Values estimated by a neural network for known or invented materials (not simulated directly):

ML-HSE06 hybrid DFT predicts that Ca4O10Zn3 (space group R3) has a predicted bandgap of 4.12 eV. ML-HSE06 hybrid DFT gives TaNbV2S10 (space group P-1) a predicted bandgap of 0.35 eV. ML-HSE06 hybrid DFT predicts that Ag5F12Y2 (space group C2/m) has a predicted bandgap of 1.76 eV. ML-HSE06 hybrid DFT gives Ca2ScVO6 (space group P63) a predicted bandgap of 3.64 eV. ML-HSE06 hybrid DFT predicts that K3(S2O7)(HSO4) (space group P21/c) has a predicted bandgap of 7.41 eV. ML-HSE06 hybrid DFT gives AgF2NO3Xe (space group Pnma) a predicted bandgap of 3.23 eV. ML-HSE06 hybrid DFT predicts that HfN4Ta2 (space group C2/m) has a predicted bandgap of 0.00 eV. ML-HSE06 hybrid DFT gives Mg16Zr7NbO32 (space group C2/m) a predicted bandgap of 1.87 eV.